Estimated by a model fitted to DFT

Task: estimate the estimated r2SCAN+rVV10 result for rhombohedral Ni3S2 (01-12) with a body-centered cubic Nb (110) overlayer.
Answer: work of separation per unit area 3.51 J/m2

Task: estimate the estimated r2SCAN+rVV10 result for rhombohedral KLaO2 (10-14) with a rhombohedral LiPb (10-11) overlayer (remark: this method failed a lab check: work of separation).
Answer: work of separation per unit area 0.65 J/m2

Task: estimate the estimated r2SCAN+rVV10 result for hexagonal NiSb (10-11) with a hexagonal Hf (0001) overlayer.
Answer: work of separation per unit area 3.49 J/m2

Q: What does estimated r2SCAN+rVV10 give for P42/ncm AuI(001) on R-3m NaLuS2(10-14)?
A: The work of separation per unit area is 0.24 J/m2.

Task: estimate the estimated r2SCAN+rVV10 result for rhombohedral Ni3S2 (10-11) with a hexagonal Hf (10-11) overlayer.
Answer: work of separation per unit area 3.58 J/m2

Task: estimate the estimated r2SCAN+rVV10 result for tetragonal Nb5Si3 (110) with a tetragonal Ti5Se4 (100) overlayer.
Answer: work of separation per unit area 1.97 J/m2

Task: estimate the estimated r2SCAN+rVV10 result for Pnma ZrGe(001) on Fm-3m Co2MnSi(110).
Answer: work of separation per unit area 2.88 J/m2

Task: estimate the estimated r2SCAN+rVV10 result for orthorhombic YGe (001) with a monoclinic MoTe2 (001) overlayer.
Answer: work of separation per unit area 0.86 J/m2

Task: estimate the estimated r2SCAN+rVV10 result for Pm-3n Nb3Te(110) on Ama2 Sr2SnS4(100) (remark: this method failed a lab check: work of separation).
Answer: work of separation per unit area 2.28 J/m2

Q: What does estimated r2SCAN+rVV10 give for monoclinic MgV2O6 (001) with a cubic V3Si (110) overlayer (remark: this method failed a lab check: work of separation)?
A: The work of separation per unit area is 3.09 J/m2.

Q: What does estimated r2SCAN+rVV10 give for AgMg(110) on TiSi2(111) (C49 structure) (remark: this method has passed no lab check, and failed one on pairs that react)?
A: The interface separation energy is 1.77 J/m2.

Q: What does estimated r2SCAN+rVV10 give for the interface between Li (110) and Sn-terminated Ti2SnC (0001) (remark: this method has passed no lab check, and failed one on pairs that react)?
A: The interface separation energy is 2.28 J/m2.

Q: What does estimated r2SCAN+rVV10 give for tetragonal Ba4Sb2O (001) with a kesterite-type Cu2ZnSnS4 (001) overlayer?
A: The work of separation per unit area is 1.34 J/m2.

Task: estimate the estimated r2SCAN+rVV10 result for rhombohedral AlF3 (01-12) with a cubic K2SnCl6 (100) overlayer.
Answer: work of separation per unit area 0.38 J/m2

Task: estimate the estimated r2SCAN+rVV10 result for rhombohedral CuAlO2 (11-20) with an orthorhombic Ag3Sn (001) overlayer (remark: this method failed a lab check: work of separation).
Answer: work of separation per unit area 0.8 J/m2

Q: What does estimated r2SCAN+rVV10 give for A15 Nb3Te (111) with an orthorhombic RuB2 (001) overlayer?
A: The work of separation per unit area is 4.4 J/m2.